Q: What does ML-r2SCAN+U give for the (21̄1̄1) face of MgZnHgF₆ (P3̄1c, No. 163) (from the bulk band edges)?
A: The ionization energy is 8.5 eV.

Q: What does ML-HSE06 give for the (112̄0) face of SrB₂Se₄ (R3̄, No. 148) (from the bulk band edges)?
A: The ionization energy is 6.2 eV.

Task: estimate the ML-HSE06 result for the (001) face of Ba₃SrSb₂O₉ (C2/c, No. 15) (from the bulk band edges).
Answer: ionization energy 4.9 eV

Q: What does ML-HSE06 give for the (112̄0) face of La₃AgSiS₇ (P6₃, No. 173) (from the bulk band edges)?
A: The ionization energy is 5.0 eV.

Task: estimate the ML-r2SCAN+U result for the (100) face of KVO(PO₄) (P4/n, No. 85) (from the bulk band edges).
Answer: ionization energy 6.1 eV

Task: estimate the ML-r2SCAN result for the (120) surface of Li2Rh4P6O18·2H2O (P-1) (from the bulk band edges).
Answer: ionization energy 6.1 eV

Q: What does ML-r2SCAN give for the (101) face of ZrOSe (P4/nmm, No. 129) (from the bulk band edges)?
A: The ionization energy is 5.9 eV.

Task: estimate the ML-HSE06 result for the (010) face of RbAlTe₂ (P2₁2₁2, No. 18) (from the bulk band edges).
Answer: ionization energy 4.3 eV